Machine-learning estimates, not calculations

ML-predicted r2SCAN+rVV10 run on SiC(111)B (F-43m) with an Y2C(0001) overlayer (remark: this method failed a lab check: work of separation) finished: work of separation = 4.19 J/m²
ML-predicted r2SCAN+rVV10 run on Ta4AlC3(0001) with a Cu3Au(111) overlayer finished: work of separation = 3.96 J/m²
ML-predicted r2SCAN+rVV10 run on Bi2Se3(0001) with a SrMg(100) overlayer (remark: this method failed a lab check: work of separation) finished: work of separation = 2.32 J/m²
ML-predicted r2SCAN+rVV10 run on ZnSiAs2(100) with a Cr3C2(001) overlayer (remark: this method failed a lab check: work of separation) finished: work of separation = 2.28 J/m²
ML-predicted r2SCAN+rVV10 run on CaZn2As2(10-11) with a BaO(100) overlayer finished: work of separation = 0.95 J/m²
ML-predicted r2SCAN+rVV10 run on Zr5Al3C(0001) with a TbZn(111) overlayer finished: work of separation = 3.2 J/m²
ML-predicted r2SCAN+rVV10 run on AlP(111)A with a PrBr3(10-10) overlayer finished: work of separation = 0.34 J/m²
ML-predicted r2SCAN+rVV10 run on Cr(110) deposited on TiO2(101) (rutile structure) (remark: this method failed a lab check: a work of adhesion's change between two substrates) finished: work of separation = 2.21 J/m²
ML-predicted r2SCAN+rVV10 run on Si2N2O(110) with an YbIn(110) overlayer (remark: this method failed a lab check: work of separation) finished: work of separation = 2.26 J/m²
ML-predicted r2SCAN+rVV10 run on Ta3AlC2(0001) with a Re(10-10) overlayer finished: work of separation = 6.01 J/m²
ML-predicted r2SCAN+rVV10 run on BaHfN2(001) with a HfS2(0001) overlayer finished: work of separation = 0.74 J/m²
ML-predicted r2SCAN+rVV10 run on Rh2P(111) with a Pd2Si(0001) overlayer finished: work of separation = 3.26 J/m²